{"compound": "KScF4", "space_group": "C2/c", "method": "ML-r2SCAN+U shifted to the HSE06 gap", "estimated onset above band gap [eV]": 0.155}
{"compound": "RbSbI₄O₁₂", "space_group": "C2", "method": "ML-r2SCAN shifted to the HSE06 gap", "estimated onset above band gap [eV]": 0.104}